monoclinic Co<sub>5</sub>Se<sub>7</sub> [Cm, no. 8] by ML-r²SCAN+U -> estimated band gap 0.00 eV
Rh [P63/mmc], dilute Mn solute by ML-r²SCAN -> E<sub>sol</sub> relative to the pure solute element -0.85 eV